Surrogate-model predictions

Crystal; Theory; Work of separation [J/m²]
Mg2NF(101) on tungsten disulfide (0001); ML-predicted r2SCAN+rVV10; 0.41